ML-DFT-r2SCAN predicts that Ir8Ga2Al9Nb [Immm] has a shear modulus of 123 GPa.
ML-DFT-r2SCAN predicts that FrLiCO3 [P21/c] (at 300 K) has an isotopically pure lattice thermal conductivity of 0.86 W m-1 K-1.
ML-DFT-HSE06 gives the F_O defect in ULi4O5 [I4/m] (remark: further charges may be stable) a (+/0) donor level above the valence band of 2.45 eV.
ML-DFT-r2SCAN gives the (100) surface of Be2NiO3 [P42/mmc] an E_vac − E_VBM of 5.32 eV.
ML-r2SCAN with HSE06 band edges gives interstitial Si in CaAlBO4 [P21] (in the growth that favours it most) (remark: further charges may be stable) a formation energy ΔEf with the Fermi level at the center of the bandgap of 4.23 eV.
ML-DFT-r2SCAN gives a Ta2Co contact on Ga2AsP(001) an interface energy of 0.71 J/m2.
ML-DFT-PBEsol predicts that Al2Au2Pr (101) [P4/nmm] has a surface energy γ of 1.44 J/m2.
ML-DFT-r2SCAN predicts that DySiCo [Cmcm] has a ΔHf of -0.69 eV atom⁻¹.
ML-DFT-r2SCAN predicts that amorphous Hf62B33Ta5 (remark: a learned potential made the glass; the modulus is about 15% above a fully relaxed glass's) has an elastic modulus (E) of 151 GPa.
ML-DFT-r2SCAN gives TaRbO3 [R3m] (remark: without LO-TO splitting) a top zone-centre optical mode of 663 cm^-1.
ML-r2SCAN+U+rVV10 gives CrRbF4 [P4/mbm] a ΔHf of -3.13 eV atom⁻¹.
ML-r2SCAN+rVV10 gives the (110) surface of RbLiHPO3 [C2] an E_vac − E_VBM of 5.50 eV.
ML-r2SCAN+rVV10 predicts that LuKSe2 [R-3m] has an ε(0) of 11.0.
ML-DFT-HSE06 gives C14H10FeN6Ni [C2/m] an optical permittivity ε_opt of 3.03.
ML-r2SCAN+rVV10 gives Ga2AgAsS2 (010) [Cc] a surface energy γ of 0.60 J/m2.
ML-DFT-r2SCAN gives AcO4V [Pmmn] a CBM effective mass of 3.7 m₀.